SnTiSrO5 in P-3, no. 147 / ML-r2SCAN shifted to the HSE06 gap / birefringence at long wavelengths: 0.064
Y3Si5ON9 in Pbcm, no. 57 / ML-r2SCAN+rVV10 shifted to the HSE06 gap / birefringence at long wavelengths: 0.0249
Ni2SnGe4O12 in P4/nbm, no. 125 / ML-r2SCAN+U shifted to the HSE06 gap / birefringence at long wavelengths: 0.0233
Fr3CaGe2Cl9 in P-3m1 / ML-r2SCAN+rVV10 shifted to the HSE06 gap / birefringence at long wavelengths: 0.0035